Estimates, from a fitted model

ML-estimated photoelectric work function [eV]:
La₀.₈Y₀.₂B₅.₈₆ is 3.03
Yb₂CdTe₄ (No. 227) is 4.51
Na₀.₆Ba₀.₄ is 2.39
PS₃ is 5.17
V₀.₈Fe₁.₂ is 4.41
TlBi₀.₁Sb₀.₉Te₂ is 4.75
Er0.03Sc0.97O3 is 5.28
CaBaSi is 2.76
GeAu is 4.69
TaAs₄ is 5.06
Nd₀.₇₅La₂.₂₅NS₃ is 3.64
Ga₂Se₂S is 5.16
Yb0.8Sr0.2 is 2.58
GdS₆ (No. 221) is 4.79
Zr₃Ge is 3.61
Si₀.₆₄Ge₀.₃₆ is 4.91
AgO2 is 6.55
Ba₀.₉Ca₀.₁Pr₂Te₄ is 4.07
NaDyTe2 (R-3m) is 4.59
KBiO is 3.28
VAs₄ (No. 127) is 4.87
SiAl₃ is 4.38
AuC₁₂ is 4.87
Li2MoSe4 (P-42m) is 5.00